Estimates, from a fitted model

# ML-estimated cell parameter c [ångströms]; ML-estimated highest optical mode frequency [cm⁻¹]
GdSbTe [P4/nmm], 8.77 174
PrMn$_6$Sn$_6$ [P6/mmm], 8.39 245
OAu$_5$ [P6/mmm], 6.09 358
ScRu$_2$Ge$_2$ [I4/mmm], 8.59 332
RbZrTe2 [P63/mmc], 19.09 198
Ba$_3$SmSbO$_6$ [R$\bar{3}$c], 12.31 630
C$_4$H$_2$Nb$_2$OBr$_4$ [P$\bar{4}$2$_1$m], 7.07 2719
Ti$_{0.834}$Zr$_{0.2534}$Co$_{0.0106}$Al$_{0.902}$ [P4/mmm], 6.17 364
PtH$_8$N$_2$F$_6$ [P$\bar{3}$m1], 7.20 2647
CeAuAl [P-62m], 4.530 259
FHf [R$\bar{3}$m], 14.10 333
Ba7Ni4Sn13 [P4/m], 6.97 197
HoTl$_6$Fe$_6$ [P6/mmm], 5.26 243
ZrNb$_2$Cu$_9$ [P6$_3$/mmc], 7.78 281
Gd$_{0.95}$Sm$_{0.05}$TlPd [P$\bar{6}$2m], 4.374 165
LaNb$_{1.92}$Ta$_{0.08}$CsO$_7$ [I4$_1$/acd], 22.36 927
Ba$_3$MnMgO$_6$ [R$\bar{3}$c], 11.68 610
Cr$_2$GaC$_{0.37}$N$_{0.63}$ [P6$_3$/mmc], 14.36 715
Cs4HgI6 [P4nc], 11.19 129
Lu0.54Gd0.46VO4 [I41/amd], 6.33 904
FePbSe$_2$O$_8$ [P4$_3$2$_1$2], 15.23 931
ZrGeRh [P63mc], 4.853 273
SrFeSbF [P4/nmm], 9.05 303
Ce$_2$InSi$_2$ [P4/mbm], 5.17 349
CsCdI$_3$ [P6$_3$/mmc], 7.76 158
Li$_2$CoSe$_2$O [R$\bar{3}$m], 17.97 552
Hf$_5$Ga$_{0.1552}$Te$_{0.0048}$Sn$_3$ [P6$_3$/mcm], 6.20 227
Nd$_3$Si$_4$B$_{10}$Pd$_{29}$ [P4/nmm], 6.11 641
I6OYb4 [P63mc], 8.64 273
Cs$_{0.8}$Li$_{0.2}$In$_2$AgSe$_4$ [I$\bar{4}$2d], 12.36 303
LaNi$_{1.96}$Hf$_{0.04}$B$_2$C [I4/mmm], 10.67 976
Ti$_{0.6}$Zr$_{0.4}$S [P6$_3$/mmc], 7.35 363